Surrogate-model predictions

film of ScNi₂(111) (Fd3̄m) on RbNdO₂(0001) (R3̄m) by surrogate r2SCAN+rVV10 (remark: this method failed a lab check: work of separation) => work of separation (WoS) 0.6 J m-2
film of Ti₃AlC₂(0001) (P6₃/mmc) on Co(101̄0) (P6₃/mmc) by surrogate r2SCAN+rVV10 => work of separation (WoS) 4.8 J m-2
film of YSi₂(112̄0) (P6/mmm) on Au(110) (Fm3̄m) by surrogate r2SCAN+rVV10 => work of separation (WoS) 2.5 J m-2
film of Ba₃In₂O₆(001) (I4/mmm) on Sr₂ZnN₂(001) (I4/mmm) by surrogate r2SCAN+rVV10 => work of separation (WoS) 0.8 J m-2
film of SrPd₂(111) (Fd3̄m) on MgCu₂(111) (Fd3̄m) by surrogate r2SCAN+rVV10 => work of separation (WoS) 2.2 J m-2
film of Ti₅Si₃(0001) (P6₃/mcm) on Sb₂Te₃(0001) (R3̄m) by surrogate r2SCAN+rVV10 (remark: this method failed a lab check: work of separation) => work of separation (WoS) 2.2 J m-2
film of ZnS(100) (F4̄3m) on Cu₃NbS₄(110) (P4̄3m) by surrogate r2SCAN+rVV10 => work of separation (WoS) 0.7 J m-2
film of Ta₂Si(211) (I4/mcm) on NbRu(101) (P4/mmm) by surrogate r2SCAN+rVV10 => work of separation (WoS) 4.8 J m-2
film of NbGe₂(101̄1) (P6₂22) on RuAl₂(101) (Fddd) by surrogate r2SCAN+rVV10 (remark: this method failed a lab check: work of separation) => work of separation (WoS) 2.9 J m-2
Pm-3m HoHg(100) on P6/mmm SrAg5(10-10) by surrogate r2SCAN+rVV10 => work of separation (WoS) 2.4 J m-2
Pb(111) deposited on MoB(110) by surrogate r2SCAN+rVV10 (remark: this method has passed no lab check, and failed one on pairs that react) => interfacial cleavage energy 1.7 J m-2
Na(110) on PbF2(110) (fluorite structure) by surrogate r2SCAN+rVV10 (remark: this method failed a lab check: a work of adhesion's change between two substrates) => interfacial cleavage energy 0.6 J m-2
film of CoSn(101̄0) (P6/mmm) on MgAl₂Se₄(0001) (R3̄m) by surrogate r2SCAN+rVV10 (remark: this method failed a lab check: work of separation) => work of separation (WoS) 0.5 J m-2
P63/mcm Y5Si3(0001) on P-3m1 MgO2H2(0001) by surrogate r2SCAN+rVV10 (remark: this method failed a lab check: work of separation) => work of separation (WoS) 1.2 J m-2
film of HfB₂(101̄1) (P6/mmm) on Ti₂O(0001) (P3̄m1) by surrogate r2SCAN+rVV10 => work of separation (WoS) 4.6 J m-2
Al(111) on HfO2(111) (baddeleyite structure) by surrogate r2SCAN+rVV10 (remark: this method failed a lab check: a work of adhesion's change between two substrates) => interfacial cleavage energy 1.2 J m-2
film of ZrAl₃(101) (I4/mmm) on Rb₂Se(110) (Fm3̄m) by surrogate r2SCAN+rVV10 (remark: this method failed a lab check: work of separation) => work of separation (WoS) 0.6 J m-2
film of KTbS₂(0001) (R3̄m) on SrSb₂O₆(101̄1) (P3̄1m) by surrogate r2SCAN+rVV10 => work of separation (WoS) 0.4 J m-2
film of ErMg(100) (Pm3̄m) on TiSe(101̄0) (P6₃/mmc) by surrogate r2SCAN+rVV10 => work of separation (WoS) 2 J m-2
Pnma TiSi(001) on C2 Ni5Ge3(110) by surrogate r2SCAN+rVV10 => work of separation (WoS) 3 J m-2
film of CoSi₂(111) (Fm3̄m) on GeSe(100) (Pnma) by surrogate r2SCAN+rVV10 (remark: this method failed a lab check: work of separation) => work of separation (WoS) 0.7 J m-2
film of ThNi₂(0001) (P6/mmm) on CoGe(110) (C2/m) by surrogate r2SCAN+rVV10 => work of separation (WoS) 3.9 J m-2
film of RuAl(110) (Pm3̄m) on SrAgP(101̄2) (P6₃/mmc) by surrogate r2SCAN+rVV10 (remark: this method failed a lab check: work of separation) => work of separation (WoS) 2.1 J m-2
film of ScAl₃(110) (Pm3̄m) on HgCdTe₂(100) (P4̄m2) [zincblende (110)] by surrogate r2SCAN+rVV10 (remark: this method failed a lab check: work of separation) => work of separation (WoS) 1.4 J m-2
film of Cu₂CdSnTe₄(001) (I4̄2m) on MoTe₂(0001) (P6₃/mmc) by surrogate r2SCAN+rVV10 => work of separation (WoS) 0.3 J m-2
film of Nb₅Ge₃(110) (I4/mcm) on FeNi₃(111) (Pm3̄m) by surrogate r2SCAN+rVV10 => work of separation (WoS) 4 J m-2
film of Ni₂Ge(001) (Pnma) on La(110) (Fm3̄m) by surrogate r2SCAN+rVV10 => work of separation (WoS) 3.4 J m-2
P21 Te2O5(001) on P-3m1 CaMg2Bi2(0001) by surrogate r2SCAN+rVV10 => work of separation (WoS) 1 J m-2
P42/nmc ZrO2(101) on Fm-3m Li2Se(111) by surrogate r2SCAN+rVV10 => work of separation (WoS) 0.7 J m-2
P63/mmc Ta4AlC3(0001) on P21/c MoO2(010) by surrogate r2SCAN+rVV10 => work of separation (WoS) 3.8 J m-2
film of V₃S(110) (I4̄2m) on SrSi₆N₈(100) (Imm2) by surrogate r2SCAN+rVV10 (remark: this method failed a lab check: work of separation) => work of separation (WoS) 2.6 J m-2
film of LaYO₃(001) (Pnma) on KHoS₂(101̄4) (R3̄m) by surrogate r2SCAN+rVV10 => work of separation (WoS) 1 J m-2